| crystal | theory | n-SBH [eV] |
|---|---|---|
| K-terminated KMgF₃(001)–Mo(110) interface | ML-r2SCAN+rVV10 with HSE06 band edges | 5.24 |
| Pb(111) on TiO2(110) (brookite structure) | ML-r2SCAN+rVV10 with HSE06 band edges | 0.43 |
| AlF₃(112̄0)–Pt₃Sn(111) interface | ML-r2SCAN+rVV10 with HSE06 band edges | 1.92 |
| Y₂SiO₅(1̄11)–In(101) interface | ML-r2SCAN+rVV10 with HSE06 band edges | 2.60 |